compound  theory  remark  result
Ta₃Au/Si(110) contact  ML-DFT-r2SCAN  -  specific interfacial energy 0.53 J/m^2
Zn₀.₅₆₂₅Cd₀.₄₃₇₅S₀.₅₆₂₅Te₀.₄₃₇₅/InAlAs (In content 25%) heterojunction, coherently strained to (001)-oriented InP  ML-HSE06 + spin-orbit coupling  this method failed a lab check  valence band step from the second layer to the first layer -0.21 eV